Calculated results with some random noise added

At the approximate HSE06 level, a carbon–hydrogen defect pair (C_Si–H_i) in zinc blende SiGe in F-43m (alloy in an ordered configuration) (remark: C_Si–H_i can rearrange into a lower defect; C_Si(0) can rearrange into a lower defect) shows a complex binding energy (Fermi level in the middle of the gap, energy released on pairing) of 1.13 eV.
According to approximate HSE06, In on Hf's site next to Sr on Hf's site in monoclinic HfO2 in P21/c (remark: the host may rearrange around In_Hf–Sr_Hf(-1); the host may rearrange around Sr_Hf(0)) has a complex binding energy ((In_Hf-Sr_Hf)^{-} from In_Hf^{-} + Sr_Hf^{0}, energy released on pairing) of 0.74 eV.
According to approximate HSE06, Ga on Sn's site next to Zn on Sn's site in rutile SnO2 in P42/mnm has a complex binding energy ((Ga_Sn-Zn_Sn)^{3-} from Ga_Sn^{-} + Zn_Sn^{2-}, energy released on pairing) of -1.03 eV.
According to approximate HSE06, N on O's site next to N on O's site in cubic Sc2O3 in Ia-3 (remark: the host may rearrange around N_O–N_O(+4)) has a complex binding energy (Fermi level at the host's own trapped hole's level, energy released on pairing) of -1.69 eV.
At the approximate HSE06 level, F on S's site next to Re on Mo's site in 2H-MoS2 in P63/mmc (remark: the donor level of Re_Mo is probably too deep) shows a complex binding energy (neutral pair from neutral constituents, energy released on pairing) of 0.46 eV.
At the approximate HSE06 level, a boron–beryllium defect pair (B_Al–Be_Al) in AlN (remark: the host may rearrange around B_Al–Be_Al(+1)) shows a complex binding energy ((B_Al-Be_Al)^{+} from B_Al^{+} + Be_Al^{0}, energy released on pairing) of 0.02 eV.
According to approximate HSE06, an aluminum–lithium defect pair (Al_Ga–Li_Ga) in GaN has a complex binding energy ((Al_Ga-Li_Ga)^{-} from Al_Ga^{0} + Li_Ga^{-}, energy released on pairing) of 0.3 eV.
According to approximate HSE06, a gallium–hafnium defect pair (Ga_Al–Hf_Al) in theta-Al2O3 has a complex binding energy ((Ga_Al-Hf_Al)^{+} from Ga_Al^{0} + Hf_Al^{+}, energy released on pairing) of 0.25 eV.
According to approximate HSE06, an aluminum–nitrogen defect pair (Al_Y–N_O) in bixbyite Y2O3 has a complex binding energy ((Al_Y-N_O)^{-} from Al_Y^{0} + N_O^{-}, energy released on pairing) of 0.59 eV.
At the approximate HSE06 level, an arsenic–vacancy defect pair (As_Si–Va_Si) in 4H-SiC (remark: As_Si–v_Si can rearrange into a lower defect; v_Si can rearrange into a lower defect) shows a complex binding energy ((As_Si-Va_Si)^{-} from As_Si^{+} + Va_Si^{2-}, energy released on pairing) of 0.99 eV.
According to approximate HSE06, an arsenic–arsenic defect pair (As_Ge–As_Ge) in argutite (GeO2) has a complex binding energy ((As_Ge-As_Ge)^{0} from As_Ge^{-} + As_Ge^{+}, energy released on pairing) of 1 eV.
At the approximate HSE06 level, a nitrogen–zirconium defect pair (N_O–Zr_Si) in alpha-quartz SiO2 in P3_221 shows a complex binding energy (Fermi level at the valence band maximum, energy released on pairing) of 1.93 eV.
According to approximate HSE06, a silicon–fluorine defect pair (Si_Ga–F_i) in InGaZnO4 in P2/m (alloy in an ordered configuration) (remark: Si_Ga–F_i(0) can rearrange into a lower defect; Si_Ga–F_i can rearrange into a lower defect; F_i can rearrange into a lower defect) has a complex binding energy ((Si_Ga-F_i)^{0} from Si_Ga^{+} + F_i^{-}, energy released on pairing) of 0.74 eV.
At the approximate HSE06 level, a fluorine–yttrium defect pair (F_O–Y_Zr) in HfZrO4 in Pc (alloy in an ordered configuration) shows a complex binding energy ((F_O-Y_Zr)^{0} from F_O^{+} + Y_Zr^{-}, energy released on pairing) of 0.09 eV.
According to approximate HSE06, a zinc–vacancy defect pair (Zn_In–Va_In) in bixbyite In2O3 (remark: Zn_In–v_In(-4) may not be converged) has a complex binding energy (Fermi level at the conduction band minimum, energy released on pairing) of -1.1 eV.
At the approximate HSE06 level, a magnesium–silicon defect pair (Mg_B–Si_B) in hexagonal BN shows a complex binding energy ((Mg_B-Si_B)^{+} from Mg_B^{0} + Si_B^{+}, energy released on pairing) of 0.73 eV.
At the approximate HSE06 level, a beryllium–zinc defect pair (Be_Ga–Zn_Ga) in CuAu-I ordered InGaAs2 (alloy in an ordered configuration) shows a complex binding energy (Fermi level at the valence band maximum, energy released on pairing) of -0.13 eV.
At the approximate HSE06 level, a lithium–lithium defect pair (Li_Be–Li_Be) in wurtzite BeO in P6_3mc shows a complex binding energy ((Li_Be-Li_Be)^{+} from Li_Be^{0} + Li_Be^{+}, energy released on pairing) of 0.32 eV.
At the approximate HSE06 level, a carbon–hydrogen defect pair (C_N–H_i) in beta-Si3N4 shows a complex binding energy ((C_N-H_i)^{0} from C_N^{-} + H_i^{+}, energy released on pairing) of 2.44 eV.
At the approximate HSE06 level, Al on C's site next to interstitial C in C in Fd-3m shows a complex binding energy ((Al_C-C_i)^{0} from Al_C^{-} + C_i^{+}, energy released on pairing) of 3.17 eV.
According to approximate HSE06, a lanthanum–lanthanum defect pair (La_Hf–La_Hf) in HfSiO4 in I4_1/amd has a complex binding energy ((La_Hf-La_Hf)^{2-} from La_Hf^{-} + La_Hf^{-}, energy released on pairing) of -0.17 eV.
At the approximate HSE06 level, an indium–sodium defect pair (In_Sn–Na_Sn) in alpha-SnO in P4/nmm shows a complex binding energy ((In_Sn-Na_Sn)^{2-} from In_Sn^{-} + Na_Sn^{-}, energy released on pairing) of 0.06 eV.
According to approximate HSE06, a chlorine–vacancy defect pair (Cl_O–Va_Zn) in ZnO has a complex binding energy (Fermi level in the middle of the gap, energy released on pairing) of 1.89 eV.
At the approximate HSE06 level, N on O's site next to S on O's site in β-Ga2O3 in C2/m shows a complex binding energy ((N_O-S_O)^{+} from N_O^{+} + S_O^{0}, energy released on pairing) of 2.03 eV.